Machine-learning estimates, not calculations

## wurtzite GaN, As_N-F_i pair
estimated HSE06 results
remark: shallow levels aren't counted
E(+2/+1) − E_VBM: 0.61 eV

## α-Al2O3, nearest-neighbour pair of Lu substituting for Al and C occupying one O site
ML-predicted HSE06 results
complex binding energy with E_F at the conduction band's bottom: 0.41 eV

## bulk 2H-WS2, C substituting for W in the first coordination shell of the C_i defect
ML-estimated HSE06 results
binding energy (positive if they attract) (C_W(-1) + C_i(+1) → C_W–C_i(0)): 3.98 eV

## SiO2 (space group P3221), P hopping via vacancies, α-quartz, on O's site, paired with a vacancy of O, charge +3
ML-estimated HSE06 results
diffusion barrier: 3.52 eV

## zinc-blende GaAs (space group F-43m), Cu_i-Li_i pair
ML-estimated HSE06 results
pair binding energy (Cu_i(-1) + Li_i(+1) → Cu_i–Li_i(0)): 0.65 eV

## BeO, Ta in interstitial configuration carrying total charge +1, wurtzite
ML-HSE06 results
migration barrier: 1.99 eV

## InGaZnO4 (space group P2/m), Hf on the Zn sublattice next to the Ca_Zn substitutional defect, an ordered alloy
ML-estimated HSE06 results
binding energy of the pair in charge state +2: 0.16 eV

## β-Si3N4, Be_Si-Zr_Si pair
surrogate HSE06 results
binding energy (positive if they attract) (Fermi level at the conduction band's bottom): -1.47 eV